Machine-learning estimates, not calculations

| Formula | System | Functional | Association energy (neutral defects, > 0 is attractive) [eV] |
|---|---|---|---|
| zinc blende SiC | hydrogen in an interstitial position next to a lithium dopant on a silicon site | ML-predicted HSE06 hybrid DFT | 4.01 |